We used a machine-learned model to estimate what the named method would give for every value below; these are not calculations or measurements. Some random noise has been added.

Modelling Nb3Ga2 on Si (110) with the Zn-on-Si substitution at the interface (remark: an idealized interface) with ML-estimated r2SCAN, one finds that the segregation energy (best interface site versus semiconductor bulk, negative values favour pile-up) is -1.8 eV.
Estimated relaxed separation work for AgMg (110) on ScB2 (10-11) (aluminium diboride type) with 0.83 ML of Cl where the two meet (remark: not checked against measurements) (ML-estimated r2SCAN): 0.9 J/m^2.
What does ML-estimated r2SCAN give for the segregation energy (minimum dopant energy over interface sites minus its energy within the semiconductor) of the In_Ge substitutional defect at the plane of contact between Mo3Si (A15) and Ge (111) (remark: an idealized interface)? about -0.80 eV.
Entry for diamond cubic Si containing interstitial Mo attached to a dopant-vacancy complex of composition Te3V (remark: all defects neutral): ML-estimated HSE06 stepwise interstitial binding energy = 1.30 eV.
Note on S on N's site next to Sn on B's site in h-BN (P63/mmc): binding energy E$_{b}$ (neutral pair from neutral constituents, positive means attraction) with ML-estimated HSE06 is 3.07 eV.
The ML-estimated HSE06 data give the binding energy (positive if they attract) (between neutral defects) for F at an interstitial site neighboring substitutional Si on the Te site in ZnTe as about 2.2 eV.
For the interfacial work of separation (both surfaces relaxed, impurity retained by the one that binds it more strongly) for an interface holding Al at a coverage of 0.62 ML between Pt3Sn (111) and S-terminated Ti2SC (0001) (211 MAX type) (remark: not checked against measurements), the ML-estimated r2SCAN value is 2.2 J/m^2.
